crystal & space group & case & theory & remark & result \\
\hline
ZnTe/Al0.625Ga0.375As0.1875Sb0.8125 on AlAs0.125Sb0.875(001) & - & - & ML-HSE06 + SOC & this method failed a lab check & conduction band offset (Al$_{0.625}$Ga$_{0.375}$As$_{0.1875}$Sb$_{0.8125}$ relative to ZnTe) -0.19 eV \\
Sc (0001)–WSe$_2$ monolayer interface & - & - & ML-r2SCAN+rVV10 & - & W$_{ad}$ (unrelaxed) 1.82 J m⁻² \\
Li$_2$Ba$_7$Ge$_4$Te$_5$Se$_2$ & Pm, No. 6 & - & ML-HSE06, on the structure from r2SCAN & - & HSE06 electronic dielectric constant 6.68 \\
amorphous Si0.9B0.1O1.95 on AlGaAs2 & - & - & ML-r2SCAN with hybrid band edges & a learned potential made the glass; this method failed a lab check & conduction-edge offset (Si$_{0.9}$B$_{0.1}$O$_{1.95}$ relative to AlGaAs$_2$) 3.01 eV \\
CuGaTeS & Cc & P on S's site & ML-r2SCAN with HSE06 band edges & further charges may be stable & E(0/-) - E$_{VBM}$ 0.13 eV \\
amorphous Zr$_{0.5}$Ti$_{0.25}$Al$_{0.25}$O$_{1.88}$ & - & - & ML-r2SCAN+rVV10 & a learned potential made the glass & dens. 4.64 g cm⁻³ \\
GaN (0001)–La$_5$Si$_3$ interface & - & - & ML-r2SCAN with HSE06 band edges & this method failed a lab check & n-SBH 0.42 eV \\
Y10Zr5Sn & Amm2 & - & ML-r²SCAN & - & estimated E$_{gap}$ 0.00 eV \\
Sc$_2$CaGe(111) slab & Pnma, No. 62 & - & ML-r²SCAN & - & workfunction 2.87 eV \\
TaN-terminated TaN (10$\bar{1}$1) (tungsten carbide type) covered by Pd (111) & - & - & ML-r2SCAN+rVV10 & this method failed a lab check & separation work 3.79 J m⁻² \\
HfBeN$_2$ & P$\bar{1}$, No. 2 & V$_{Be}$ migration, ion charge: 2, path: the easiest & ML-r2SCAN on a learned potential's paths & - & migration energy barrier 1.80 eV \\
Co$_2$CrAc$_6$As$_2$PO$_{12}$ & Cm, No. 8 & - & ML-r2SCAN+U & - & enthalpy of formation -2.81 eV atom⁻¹ \\